Calculated results with some random noise added

Compound & Case & Functional & Result \\
\hline
polar orthorhombic HfO2 & La_Hf substitution next to the O vacancy & approximate HSE06 & binding energy associated with La_Hf(-1) + v_O(+1) → La_Hf–v_O(0) 0.85 eV \\
Hf0.5Zr0.5O2 in hafnia's polar orthorhombic form, with Hf and Zr in alternate (001) planes & N_O substitution next to strontium substituting for hafnium & approximate HSE06 & binding energy (positive if they attract) (N_O(+4) + Sr_Hf(-2) → N_O–Sr_Hf(+2)) 2.29 eV \\
3C-SiC & P substituting for Si as a nearest neighbour of substitutional O on the C site & approximate HSE06 & complex binding energy, O_C(+2) + P_Si(+1) → O_C–P_Si(+3) -1.24 eV \\